Al₃PdSn₂Zr₃ [P-62m]; ML-DFT-r2SCAN; interband ε2 (2 eV): 21.5